Predictions of a model fitted to DFT for possibly hypothetical materials

TiLuO3Cl (0 0 1) (C2/m), from the bulk band edges
functional: ML-r2SCAN+U
ionization potential: 7.88 eV

Ti host with Ga solute at T = 500 K
functional: ML-r2SCAN
grain boundary segregation free energy: -0.24 eV

Sr7SiRb16Br32 (C2/m), (10-1) surface
functional: ML-r2SCAN
specific surface energy: 0.14 J/m2

a-SiO2/a-HfO2 heterostructure with a ternary oxide interlayer of 50 cation% Gd and 50 cation% Sc at a cation sheet density of 3.6×10¹⁴ cm⁻²
functional: ML-r2SCAN
remark: a learned potential made the glass; this method failed a lab check; the HfO2 is largely crystalline
Vth change: -0.297 V

InNaO2 (P1), Pt dopant on an In site
functional: ML-DD-RSH-CAM
remark: further charges may be stable
(0/-1) level relative to the valence band maximum: 4.22 eV

Si2Ag4Ge2SbTe10Mo (I-4m2)
functional: ML-r2SCAN+rVV10
formation energy per atom: -0.02 eV/atom

orthorhombic Ca2SiO4(010)/rhombohedral NaNO3(10-11)
functional: ML-r2SCAN+rVV10 with HSE06 band edges
barrier height for holes going from Ca2SiO4 to NaNO3: 1.13 eV

Cu6SmP27 (01-12) (R3c), from the bulk band edges
functional: ML-HSE06
remark: 4f levels left out
ionization potential: 5.45 eV

cubic RbH(100) with a tetragonal BaS3(001) overlayer
functional: ML-r2SCAN+rVV10
remark: this method failed a lab check
work of separation: 0.19 J/m2

AgRhSe2 (P63/mmc)
functional: ML-r2SCAN
rigidity modulus: 19.0 GPa

Al2GaAu8 (C2/m)
functional: ML-r2SCAN
predicted energy band gap: 0.00 eV

1L MoSSe (S side down)/Td-WTe2
functional: ML-r2SCAN+rVV10 with HSE06 band edges
remark: this method failed a lab check
electron Schottky barrier: 0.33 eV